Estimated by a model fitted to DFT

crystal & theory & remark & separation work [J/m²] \\
\hline
MgPdF6(01-12) (R-3) on an AgInS2(101) (I-42d) substrate & ML-r2SCAN+rVV10 & - & 0.67 \\
Fm-3m Cu(111) on R-3m KPrS2(0001) & ML-r2SCAN+rVV10 & this method failed a lab check: work of separation & 0.41 \\
LaNi2(111) (Fd-3m) on a LiGa(100) (Fd-3m) substrate & ML-r2SCAN+rVV10 & - & 2.25 \\
P63/mmc V2AlC(10-10) on P6/mmm BaAg5(10-10) & ML-r2SCAN+rVV10 & - & 1.49 \\
Ti(0001) (P63/mmc) on an AgAlS2(101) (I-42d) substrate & ML-r2SCAN+rVV10 & this method failed a lab check: work of separation & 2.57 \\
HfRu(110) (Pm-3m) on a V2GaC(0001) (P63/mmc) substrate & ML-r2SCAN+rVV10 & - & 4.84 \\
LaCuO3(10-14) (R-3c) on an InGaP2(112) (P-4m2) [zincblende (110)] substrate & ML-r2SCAN+rVV10 & this method failed a lab check: work of separation & 2.53 \\
CoSi(110) (P213) on an AuBr(001) (P42/ncm) substrate & ML-r2SCAN+rVV10 & this method failed a lab check: work of separation & 0.37 \\